Estimates, from a fitted model

# ML-estimated band gap [eV]; ML-estimated ε_∞
PrVS₂O₈: 2.73, 3.28
Tb3Mg2NCl10: 4.78, 3.36
Ca1.92Sr0.08Sb2O7: 4.57, 3.58
Li₂Al₄O₇: 7.74, 2.78
Al₀.₁Ga₀.₉P (F4̄3m, #216): 2.29, 8.9
Ba₁.₈₁₂H₂.₆₁₈Br₀.₉Cl₀.₁: 3.09, 4.02
CrAgTeS: 0.53, 11.1
Eu₀.₃Sr₀.₇S: 2.39, 4.61